To the reader: each result here is what a machine-learned model estimates the named functional would give, not a calculation or measurement. Some random noise has been added.

Property: binding energy (neutral defects, positive means attraction); system: interstitial Al next to W-site Ti in 2H-WSe2; ML-predicted HSE value: about 1.5 eV.
In this work, the binding energy Eb (neutral pair from neutral constituents, positive = bound) for a vacancy–W defect pair (Va_Ga–W_Ga) in CuAu-I ordered InGaAs2 (an ordered alloy) at the ML-predicted HSE level is 0.7 eV.
The ML-predicted HSE data give the Eb (energy cost of separating the pair) for neutral pair from neutral constituents for Zn-site vanadium adjacent to Cr in an interstitial position in wurtzite zinc oxide as 1.6 eV.
At the ML-predicted HSE level, the neutral-pair binding energy for the nearest-neighbour configuration of an extra C atom on the monolayer and an extra W atom on the monolayer in ML molybdenum ditelluride is about -0.1 eV.
We consider P occupying one Se site immediately neighbouring Li on the W sublattice in ML tungsten diselenide (remark: all defects neutral), for which the ML-predicted HSE binding energy is about 0.46 eV.
Question: For the (Mo_i–Pd_N) defect complex in sinoite (disilicon dinitride oxide), what is the pair binding energy (neutral defects, isolated defects minus complex) in ML-predicted HSE? Answer: about 4.3 eV.
What does ML-predicted HSE give for the binding energy (positive if they attract) (between neutral defects) of a pair made of an interstitial zinc atom and an interstitial manganese atom in ceria (CeO₂)? 1.10 eV.
As for interstitial B next to interstitial Fe in zinc-blende GaAs (F-43m), the E_bind (energy cost of separating the pair) for neutral defects with ML-predicted HSE comes out at 2.7 eV.
